These notes report only estimates from a machine-learned model of what the named methods would give, not calculations or measurements. Some random noise has been added.

Evaluating the E_b (energy released on pairing) for neutral defects for a complex of an interstitial Fe atom and substitutional Cu on the Ge site in zincblende Si₀.₅Ge₀.₅ (chemically ordered alloy) with ML-estimated hybrid DFT (HSE06) gives 1.4 eV.
In the case of the gold–platinum complex (Auᵢ–Ptᵢ) in Si-I, the binding energy E_b for neutral pair from neutral constituents (isolated defects minus complex) from ML-estimated hybrid DFT (HSE06) is about 1.17 eV.
Result for a Sn_Si-Na_i pair in zincblende SiGe (alloy with ordered site occupancy), ML-estimated hybrid DFT (HSE06) level, pair binding energy (positive if bound) for neutral defects: 0.6 eV.
With exchange and correlation described by ML-estimated hybrid DFT (HSE06), the interstitial trapping energy (energy before capture minus energy after, neutral charge states throughout) for an extra titanium atom between lattice sites held at the vacancy-centred Si4V cluster in germanium is 3.8 eV.
We report the ML-estimated hybrid DFT (HSE06) E_bind (> 0 is attractive) for neutral pair from neutral constituents for Ga at the Si position neighboring an interstitial Ru atom in zincblende Si0.5Ge0.5 (F-43m, an ordered alloy) as 1.07 eV.
The entry for Ca on Ge's site next to interstitial Ta in diamond-cubic Ge (Fd-3m) records the ML-estimated hybrid DFT (HSE06) association energy (positive means attraction) for neutral defects as 2.01 eV.
ML-estimated hybrid DFT (HSE06) predicts the stepwise interstitial binding energy for the hafnium interstitial added to the vacancy-dopant cluster S3V in diamond-cubic Ge (Fd-3m) (remark: all defects neutral) to be 3.10 eV.
Turning to a nearest-neighbor Ag_i–Sc_i pair in diamond cubic Si, the ML-estimated hybrid DFT (HSE06) binding energy (positive if they attract) (between neutral defects) amounts to 0.8 eV.
For a copper–antimony defect pair (Cu_Si–Sb_Si) in zinc-blende SiGe (F-43m, an ordered alloy), the association energy (isolated defects minus complex) for neutral pair from neutral constituents expected from ML-estimated hybrid DFT (HSE06) is 1.0 eV.
